Machine-learning estimates, not calculations

ML-HSE06 run on o-HfO2 [Pca2_1], As_{Hf}–S_{O} center finished: binding energy (positive if they attract) (As_Hf(-3) + S_O(-2) → As_Hf–S_O(-5)) = 1.14 eV
ML-predicted HSE06 run on β-N4Si3, Ba_{Si}–V_{Si} center finished: binding energy (positive if they attract) (Ba_Si(+2) + v_Si(0) → Ba_Si–v_Si(+2)) = 4.14 eV
ML-estimated HSE06 run on alpha-quartz O2Si, As_{Si}–B_{Si} center (remark: shallow levels aren't counted) finished: transition level below conduction band (0/-2) = 2.38 eV
estimated HSE06 run on zinc-blende SZn [F-43m], Cl_{S}–F_{S} center (remark: shallow levels aren't counted) finished: transition level above valence band (+2/0) = 2.24 eV
ML-HSE06 run on 4H-CSi, Ag_{C}–Al_{C} center (remark: shallow levels aren't counted) finished: transition level below conduction band (-1/-2) = 1.17 eV
estimated r²SCAN run on YOF [R-3m], Ru migration by the interstitial mechanism, rhombohedral, charge 0 finished: migration barrier = 1.77 eV
surrogate HSE06 run on ordered Hf0.5Zr0.5O2 [Pc], Ge_{Hf}–Cr_{i} center, an ordered alloy finished: binding energy (positive if they attract) (between neutral defects) = 0.89 eV
surrogate HSE06 run on HfSiO4 [I41/amd], Zr on Si's site next to interstitial vanadium (V, which isn't a vacancy) (remark: shallow levels aren't counted) finished: transition level above valence band (0/-1) = 5.74 eV